Estimates, from a fitted model

Columns: ML-estimated formation enthalpy [eV atom⁻¹]; ML-estimated thermal conductivity [W/m·K]
RuTa8: -0.14 23
Ba2LaAlO5: -3.4 1.6
Mg2Nb2S7: -1.2 1.3
NaFe(SO4)2: -1.7 3.6
Sr2CeTi2I4O18: -1.9 1.2
Zn3Bi2As4: -0.15 1.9
Te5P9O5: -0.64 2.4
ScGaO3: -3.1 12
CsPbI0.46Cl2.54: -1.6 0.33
B2BeF8: -3.2 3.2
ZnCd3S2Cl4: -1.2 1.0
Sr2Bi5AsO12: -1.7 0.9
Mn2SiTeO11: -1.5 4.0
MnIr8: -0.08 70
Rb2CCl6: -1.3 0.63
Na0.85K0.15CNO: -1.1 2.4
SrCrS4 [#14]: -1.1 1.6
Pr2V2AsO8: -2.9 2.3
ZrTi2O6: -3.4 3.5
MoN2: -0.25 56
ErBrO: -3.3 3.7
MnMoH2O5: -1.7 1.7
La2Pb2S7: -1.3 0.8
Cr0.6Ni0.4H1.5: -0.02 13
CsSb0.187As1.683: -0.47 0.57
Ho3Fe3Ir4S15: -1.0 2.7
Si2Al7: -0.03 90
Rb2NaEuNb3Cl21: -1.8 0.71
Ba2Ti2Ir3Se6S6: -1.1 1.2
SbBrO: -1.1 1.5
VMo2: -0.07 100
CaH2F2O: -2.6 2.8